Estimates, from a fitted model

# ML-estimated atomic volume [Å³/atom]; ML-estimated shear modulus [GPa]
SrPtAu (Pnma), 21.6 37.9
Rb2VCuSe4 (Fddd), 29.4 9.4
PdF8C4I4, 21.1 5.1
LiCuAs, 15.40 29.3
Lu7Mn2Pd2, 23.1 27.5
NbSe4, 24.3 17.0
Si3Bi2O9, 13.80 42.8
NdB, 19.11 39.9